Properties predicted by machine learning for materials that may not exist (not first-principles results):

With ML-r2SCAN+rVV10 shifted to the HSE06 gap, we obtain for C2H5BrN6PbS in P2_1/c, #14 a predicted absorption edge offset above E_g of 0.079 eV.
Calculations on Na3AsSe4 in I-43m, #217 with ML-r2SCAN+rVV10 yield an E_CB2 − E_CB1 of 2.68 eV.
With ML-r2SCAN+rVV10, we obtain for Ce2RbSbS8 in Cm, #8 an elastic stiffness C33 of 47 GPa.
With ML-r²SCAN, we obtain for CdCuAgCTe4 in I-4, #82 a total infrared absorption intensity of 1306 km/mol.